# Estimates from a network trained on simulations for possibly hypothetical materials

Calculations on the (121) surface of Ga2Mg3CaSe6 (P1) with ML-r²SCAN yield a VBM depth below vacuum of 5.22 eV.

With ML-r2SCAN+rVV10 with HSE06 band edges, we obtain for Pt (111) on a La2O2Se (0001) substrate (remark: this method failed a lab check) an Ec − EF at the interface of 2.21 eV.

Calculations on Cs2PSe4 (Pmm2) with ML-r2SCAN+rVV10 yield an incompressibility of 14.3 GPa.

Calculations on NiSrGe3 (I4mm) with ML-r2SCAN, quasi-harmonic to first order yield an average linear CTE at 300 K (r2SCAN) of 15.2 ppm/°C.

With ML-r2SCAN+rVV10, we obtain for amorphous Zr85Ni15 oxide (remark: a learned potential made the glass) a density of 5.57 g/cc.

With ML-r²SCAN, we obtain for the (100) surface of Hf2Nb5C5 (P-1) a surface formation energy of 2.24 J m⁻².

With ML-r2SCAN+rVV10 with HSE06 band edges, we obtain for the Rh (100)/ML HfS2 contact (remark: this method failed a lab check) an Ec − EF at the interface of 0.60 eV.

With ML-HSE06, we obtain for non-crystalline SiAlLaOxNy (Si:Al:La = 66:22:12, O:N = 78:22) (remark: a learned potential made the glass) an estimated electronic gap counting tail states of 4.61 eV.

Calculations on the (010) surface of gallium nitride (Pnnm) with ML-r²SCAN yield a VBM depth below vacuum of 5.98 eV.

With ML-HSE06 with spin–orbit coupling, we obtain for InAlAs (In content 6.25%)/Al0.375Ga0.625As0.75P0.25 grown on GaAs(001) (remark: this method failed a lab check) a VBM of In0.0625Al0.9375As relative to Al0.375Ga0.625As0.75P0.25 of -0.21 eV.

Calculations on non-crystalline NbLaSiOxNy (Nb:La:Si = 51:26:23, O:N = 58:42) with ML-r2SCAN with HSE06's shift (remark: a learned potential made the glass; this method failed a lab check) yield an estimated Tauc bandgap Eg of 3.31 eV.

Calculations on Ba0.5Sr0.5Hf0.5Sn0.5O3/Ba0.5Sr0.5ZrO3 grown on BaZrO3(001) with an ML model of a dielectric-dependent hybrid with spin–orbit coupling (remark: this method failed a lab check) yield a CBM of Ba0.5Sr0.5ZrO3 relative to Ba0.5Sr0.5Hf0.5Sn0.5O3 of -0.83 eV.